Machine-learning estimates, not calculations

At the estimated r²SCAN+rVV10 level, Ti(0001) on Y2Si2O7(111) (thortveitite structure) (remark: this method failed a lab check: a work of adhesion's change between two substrates) shows a work of separation of 2.25 J/m². At the estimated r²SCAN+rVV10 level, the Co(0001) [P6$_3$/mmc]/LiGa(110) [Fd-3m] interface shows a work of separation of 2.9 J/m². According to estimated r²SCAN+rVV10, the MoO$_2$(101) [P4$_2$/mnm]/Cu$_3$Al(001) [Pmmn] interface has a work of separation of 2.06 J/m². According to estimated r²SCAN+rVV10, the Ni(100) [Fm-3m]/ErSb(100) [Fm-3m] interface has a work of separation of 2.58 J/m². At the estimated r²SCAN+rVV10 level, the YSb(100) [Fm-3m]/Y$_2$C(0001) [R-3m] interface shows a work of separation of 1.7 J/m². At the estimated r²SCAN+rVV10 level, the Ho$_2$O$_2$Se(0001) [P-3m1]/InVO$_4$(010) [Cmcm] interface shows a work of separation of 1.01 J/m². At the estimated r²SCAN+rVV10 level, the Ru(0001)–4H-structured SiC(10−10) interface (remark: this method failed its lab check) shows a work of separation of 3.6 J/m². At the estimated r²SCAN+rVV10 level, the HfRu(100) [Pm-3m]/K$_2$PdCl$_4$(001) [P4/mmm] interface (remark: this method failed a lab check: work of separation) shows a work of separation of 1.49 J/m². At the estimated r²SCAN+rVV10 level, the WTe$_2$(001) [Pmn2$_1$]/TiGa$_3$(101) [I4/mmm] interface shows a work of separation of 0.8 J/m². At the estimated r²SCAN+rVV10 level, the TaN(11-20) [P-6m2]/PrOBr(001) [P4/nmm] interface (remark: this method failed a lab check: work of separation) shows a work of separation of 0.62 J/m². According to estimated r²SCAN+rVV10, the RuAl(111) [Pm-3m]/AlAs(111)A [F-43m] interface (remark: this method failed a lab check: work of separation) has a work of separation of 4.17 J/m². At the estimated r²SCAN+rVV10 level, the Bi$_3$Se$_4$(0001) [R-3m]/Ru$_7$B$_3$(0001) [P6$_3$mc] interface shows a work of separation of 2.84 J/m². At the estimated r²SCAN+rVV10 level, the Na(111) [Im-3m]/NaBr(100) [Fm-3m] interface (remark: this method failed a lab check: work of separation) shows a work of separation of 0.21 J/m². At the estimated r²SCAN+rVV10 level, the MoC(10-10) [P-6m2]/Po(100) [Pm-3m] interface shows a work of separation of 1.08 J/m². According to estimated r²SCAN+rVV10, the Nb$_3$B$_4$(001) [Immm]/RbCl(100) [Fm-3m] interface (remark: this method failed a lab check: work of separation) has a work of separation of 0.45 J/m². At the estimated r²SCAN+rVV10 level, the NbN(10-10) [P-6m2]/PtCoO$_2$(01-12) [R-3m] interface shows a work of separation of 2.62 J/m². According to estimated r²SCAN+rVV10, the ZrS(001) [P4/nmm]/Ba$_2$ZrS$_4$(001) [I4/mmm] interface (remark: this method failed a lab check: work of separation) has a work of separation of 0.63 J/m². According to estimated r²SCAN+rVV10, Ca(111) on TiSi(001) (FeB structure) (remark: this method has passed no lab check, and failed one on pairs that react) has a work of separation of 1.78 J/m². According to estimated r²SCAN+rVV10, Im-3m Nb(111) on P63/mmc BaAgSb(0001) (remark: this method failed a lab check: work of separation) has a work of separation of 1.54 J/m². At the estimated r²SCAN+rVV10 level, the Co$_2$B(211) [I4/mcm]/Nb$_2$AlC(0001) [P6$_3$/mmc] interface shows a work of separation of 5.46 J/m². At the estimated r²SCAN+rVV10 level, I4/mcm W5Si3(100) on Pnma Sr3GeO(100) (remark: this method failed a lab check: work of separation) shows a work of separation of 1.48 J/m². At the estimated r²SCAN+rVV10 level, F-43m GaAs(110) on I4mm Pb2ZrTiO6(110) [perovskite (100)] shows a work of separation of 0.66 J/m². At the estimated r²SCAN+rVV10 level, the LaMg$_3$(100) [Fm-3m]/Ba$_2$OTe(001) [P4/nmm] interface (remark: this method failed a lab check: work of separation) shows a work of separation of 0.76 J/m². According to estimated r²SCAN+rVV10, the PdSi(011) [Pnma]/Os(0001) [P6$_3$/mmc] interface has a work of separation of 3.69 J/m². According to estimated r²SCAN+rVV10, the Zr$_2$Ni(110) [I4/mcm]/CdBr$_2$(0001) [P6$_3$mc] [4H polytype] interface (remark: this method failed a lab check: work of separation) has a work of separation of 1.25 J/m². According to estimated r²SCAN+rVV10, P-3m1 Ni2In3(01-11) on Fm-3m VN(100) has a work of separation of 1.18 J/m². At the estimated r²SCAN+rVV10 level, the Ta$_3$B$_2$(111) [P4/mbm]/Pt$_2$Ge(10-10) [P-62m] interface shows a work of separation of 4.5 J/m². At the estimated r²SCAN+rVV10 level, the Pb(001)–HfSi$_2$(101) interface (remark: this method has passed no lab check, and failed one on pairs that react) shows a work of separation of 1.22 J/m². According to estimated r²SCAN+rVV10, the VIr$_3$(110) [Pm-3m]/Cu$_3$NbSe$_4$(110) [P-43m] interface (remark: this method failed a lab check: work of separation) has a work of separation of 2.46 J/m². At the estimated r²SCAN+rVV10 level, the NdZn(100) [Pm-3m]/LaTe(100) [Fm-3m] interface shows a work of separation of 1.31 J/m². According to estimated r²SCAN+rVV10, the Li(110)–VSi-terminated V$_3$Si(001) interface (remark: this method has passed no lab check, and failed one on pairs that react) has a work of separation of 2.16 J/m². At the estimated r²SCAN+rVV10 level, the SrMg(111) [Pm-3m]/LaYO$_3$(110) [Pnma] interface (remark: this method failed a lab check: work of separation) shows a work of separation of 1.37 J/m².